Estimated by a model fitted to DFT

Within ML-HSE06, interstitial C in the first coordination shell of Cu at an interstitial site in monoclinic HfO2 (P21/c) is found to have an energy lowering upon pairing, C_i(+2) + Cu_i(+1) → C_i–Cu_i(+3) of 0.24 eV.